Machine-learning estimates, not calculations

Within ML-estimated r2SCAN+rVV10, the Fe(111)/YSi(111) interface is found to have a work per unit area to separate the interface into two free surfaces of 3.13 J/m².
Within ML-estimated r2SCAN+rVV10, an AgMg(110)/TaN-terminated TaN(0001) (ε-TaN type) stack (remark: this method has passed no lab check, and failed one on pairs that react) is found to have a reversible work per unit area to separate the interface into two free surfaces of 2.32 J/m².
Within ML-estimated r2SCAN+rVV10, a Cd(0001)/FeB-structured TiB(101) stack (remark: this method has passed no lab check, and failed one on pairs that react) is found to have a reversible work per unit area to separate the interface into two free surfaces of 2.14 J/m².
Within ML-estimated r2SCAN+rVV10, P63/mmc YSF(10-10) on P-3m1 La2O2Se(01-11) is found to have a work per unit area to separate the interface into two free surfaces of 0.67 J/m².
the Ba3SnO(111)/NbGe2(0001) interface was studied in ML-estimated r2SCAN+rVV10, where its work per unit area to separate the interface into two free surfaces equals 1.77 J/m².
Within ML-estimated r2SCAN+rVV10, Pna21 ZnGeN2(100) on R-3m B6As(01-12) is found to have a work per unit area to separate the interface into two free surfaces of 3.49 J/m².
Within ML-estimated r2SCAN+rVV10, F-43m SiGe(110) on I4/mmm Dy2O2Te(103) is found to have a work per unit area to separate the interface into two free surfaces of 1.23 J/m².
a Cd(0001)/Sn-terminated 211 MAX-structured Zr2SnC(0001) stack was studied in ML-estimated r2SCAN+rVV10 (remark: this method has passed no lab check, and failed one on pairs that react), where its reversible work per unit area to separate the interface into two free surfaces equals 1.3 J/m².
the MgO(100)/ZnGa2Te4(100) interface was studied in ML-estimated r2SCAN+rVV10, where its work per unit area to separate the interface into two free surfaces equals 0.23 J/m².
RuAl(110) on B-ended MgB2(10−14) (aluminium diboride structure) was studied in ML-estimated r2SCAN+rVV10 (remark: this method has passed no lab check, and failed one on pairs that react), where its reversible work per unit area to separate the interface into two free surfaces equals 2.81 J/m².
Within ML-estimated r2SCAN+rVV10, the NiS(11-20)/MgCl2(0001) interface (remark: this method failed a lab check: work of separation) is found to have a work per unit area to separate the interface into two free surfaces of 0.21 J/m².
Within ML-estimated r2SCAN+rVV10, the W2B(101)/CoAl(100) interface is found to have a work per unit area to separate the interface into two free surfaces of 6.53 J/m².
Within ML-estimated r2SCAN+rVV10, the RuAs2(010)/cubic CdS(110) interface is found to have a work per unit area to separate the interface into two free surfaces of 0.58 J/m².
the ScSi(001)/Ca3BN3(110) interface was studied in ML-estimated r2SCAN+rVV10 (remark: this method failed a lab check: work of separation), where its work per unit area to separate the interface into two free surfaces equals 1.4 J/m².
Within ML-estimated r2SCAN+rVV10, the NbC(100)/Ba4Sb2O(001) interface (remark: this method failed a lab check: work of separation) is found to have a work per unit area to separate the interface into two free surfaces of 0.74 J/m².
the cubic La(111)/TlCl(110) interface was studied in ML-estimated r2SCAN+rVV10 (remark: this method failed a lab check: work of separation), where its work per unit area to separate the interface into two free surfaces equals 1.22 J/m².
Within ML-estimated r2SCAN+rVV10, the δ-NbN(100)/Xe(100) interface (remark: this method failed a lab check: work of separation) is found to have a work per unit area to separate the interface into two free surfaces of 0.29 J/m².
Within ML-estimated r2SCAN+rVV10, Pnnm Ti2Se(010) on P6/mmm YSi2(11-20) is found to have a work per unit area to separate the interface into two free surfaces of 2.26 J/m².
the InSe(0001) [P-6m2]/K3Sb(10-10) interface was studied in ML-estimated r2SCAN+rVV10, where its work per unit area to separate the interface into two free surfaces equals 0.29 J/m².
Within ML-estimated r2SCAN+rVV10, C2/m CoGe(110) on Pnma NiGe(001) is found to have a work per unit area to separate the interface into two free surfaces of 2.91 J/m².
Within ML-estimated r2SCAN+rVV10, P4/mbm V3B2(100) on P-3m1 Ba3MgNb2O9(01-11) (remark: this method failed a lab check: work of separation) is found to have a work per unit area to separate the interface into two free surfaces of 2.75 J/m².
Fm-3m SrF2(111) on I-42d AgInS2(101) was studied in ML-estimated r2SCAN+rVV10, where its work per unit area to separate the interface into two free surfaces equals 0.41 J/m².
Within ML-estimated r2SCAN+rVV10, the CoSi2(110)/Si(100) interface (remark: this method failed a lab check: work of separation) is found to have a work per unit area to separate the interface into two free surfaces of 2.48 J/m².
Within ML-estimated r2SCAN+rVV10, the Zr2Si(001)/Hf(0001) interface is found to have a work per unit area to separate the interface into two free surfaces of 3.63 J/m².